Estimates for ideal, clean interfaces

At the estimated r2SCAN+rVV10 level, Ag (111) grown on CaMgC2O6 (10-14) (remark: this method failed a lab check: work of separation) shows a work of separation of 0.47 J/m².

At the estimated r2SCAN+rVV10 level, the Cd (0001)/CaWO4 (001) interface (remark: this method failed a lab check: a work of adhesion's change between two substrates) shows a work of separation of 0.36 J/m².

According to estimated r2SCAN+rVV10, ZrOS (110) grown on ZnCr2O4 (110) has a work of separation of 2 J/m².

According to estimated r2SCAN+rVV10, NbAs (001) grown on Rh2O3 (001) (remark: this method failed a lab check: work of separation) has a work of separation of 4.27 J/m².

At the estimated r2SCAN+rVV10 level, Pm-3m Ni3Si(111) on I4/mmm In(110) shows a work of separation of 2.26 J/m².

At the estimated r2SCAN+rVV10 level, Fm-3m ZrN(100) on P4132 Ta3Al2C(100) shows a work of separation of 3.51 J/m².

According to estimated r2SCAN+rVV10, the Li (110)/ThO2 (110) interface (remark: this method failed a lab check: a work of adhesion's change between two substrates) has a work of separation of 1.09 J/m².

According to estimated r2SCAN+rVV10, ZnAl2Se4 (100) grown on SrBi2Ta2O9 (100) has a work of separation of 1.05 J/m².

According to estimated r2SCAN+rVV10, WN (10-10) grown on Ir3Ge7 (100) has a work of separation of 1.45 J/m².

At the estimated r2SCAN+rVV10 level, P63/mmc TaS2(0001) on R-3m Ba2NF(01-12) (remark: this method failed a lab check: work of separation) shows a work of separation of 1.01 J/m².

At the estimated r2SCAN+rVV10 level, the Cu (111)/ReO3 (110) interface (remark: this method has passed no lab check, and failed one on pairs that react) shows a work of separation of 0.88 J/m².

According to estimated r2SCAN+rVV10, Ta5N6 (0001) grown on La2Si2O7 (001) (remark: this method failed a lab check: work of separation) has a work of separation of 2.2 J/m².

At the estimated r2SCAN+rVV10 level, Ca4P2O (001) grown on NaF (100) shows a work of separation of 0.63 J/m².

At the estimated r2SCAN+rVV10 level, CuAl2 (211) grown on YCo5 (11-21) shows a work of separation of 3.81 J/m².

At the estimated r2SCAN+rVV10 level, Pnma YCuS2(100) on Fdd2 Ba3P4(110) shows a work of separation of 0.93 J/m².

At the estimated r2SCAN+rVV10 level, InN (11-20) grown on cubic CdSe (110) shows a work of separation of 0.92 J/m².